Machine-learning estimates, not calculations

Task: estimate the estimated HSE06 result for the Pd_Si-Ru_Si pair in 4H-SiC (space group P63mc).
Answer: binding energy (positive if they attract) (Pd_Si(0) + Ru_Si(+2) → Pd_Si–Ru_Si(+2)) 0.22 eV

Q: What does ML-HSE06 give for B on Hf's site next to a vacancy of Hf in monoclinic HfO2?
A: The fixed-charge binding energy for B_Hf(-1) + v_Hf(0) → B_Hf–v_Hf(-1) is 1.05 eV.

Task: estimate the estimated HSE06 result for one Li atom in an interstitial position and C at a site normally held by Ga side by side in wurtzite GaN (remark: shallow levels aren't counted).
Answer: (+1/0) level measured from the valence band maximum 2.9 eV

Q: What does estimated r2SCAN give for the interstitial Pd atom [+3] in Ga2O3 (space group C2/m) (β-phase)?
A: The energy barrier for diffusion (excluding formation) is 0.98 eV.